Crystal & Space group & Case & Method & Volumetric heat capacity at constant volume [MJ/(m³ K)] \\
\hline
SnPr2CoS5 & I4/mcm & at 300 K & ML-r²SCAN & 1.7 \\
Ca$_6$Ge$_2$Si & Immm, #71 & temperature: 300 K & ML-r²SCAN & 1.4 \\